Learned estimates of DFT results for real and hypothetical materials (not first-principles results)

* a-Hf₀.₅₂Ti₀.₃₄Pb₀.₁₄O₁.₈₆: ML-r²SCAN+rVV10 (remark: a learned potential made the glass) volumetric mass density 7.60 g/cm3
* Sc₇O₆N₃ (P3̄1m): ML-DFT-HSE06 optical dielectric constant 5.24